# Values estimated by a neural network for materials that may not exist (not simulated directly)

orthorhombic indium tin oxide In₂SnO₅ (Cmcm), Sb_{Sn} defect, under the most favorable growth conditions for the defect by ML-r2SCAN with HSE06 band edges (remark: further charges may be stable) -> defect formation energy E^f for a mid-gap Fermi level -1.55 eV
monoclinic Ca2 Hf2 La2 O10 Zn1 (C2/m), Zn_{Ca} defect, under the most favorable growth conditions for the defect by ML-r2SCAN with HSE06 band edges (remark: further charges may be stable) -> defect formation energy E^f for a mid-gap Fermi level 1.04 eV
trigonal rubidium barium oxide Rb₂Ba₄O₅ (P3̄m1), La_{Ba} defect by an ML model of the study of a defect (r2SCAN, against HSE06's band edges) (remark: further charges may be stable) -> defect formation enthalpy at mid-gap E_F under the growth conditions most favourable to the defect -1.05 eV
monoclinic gallium aluminum antimonide Ga₄Al₅Sb₉ (C2), Moᵢ defect by an ML model of the study of a defect (r2SCAN+rVV10, against HSE06's band edges) (remark: further charges may be stable) -> defect formation enthalpy at mid-gap E_F under the growth conditions most favourable to the defect 3.22 eV